Output of a DFT surrogate for possibly hypothetical materials (not first-principles results)

Task: estimate the ML-r2SCAN+rVV10 result for the tetragonal ordered In₀.₅Al₀.₅Sb(0 0 1) surface in No. 115 (from the bulk band edges).
Answer: ionization energy 4.57 eV

Task: estimate the ML-DFT (r2SCAN) result for the tetragonal Ag₂HfGeO₅(0 0 1) surface in No. 129 (from the bulk band edges).
Answer: ionization energy 5.06 eV